Properties predicted by machine learning for materials that may not exist:

an ML model of a learned potential run on a-Ge–Sc–O (29.1 at.% Ge, 5.1 at.% Sc and 65.8 at.% O) finished: mass density (ρ) = 3.33 g cm⁻³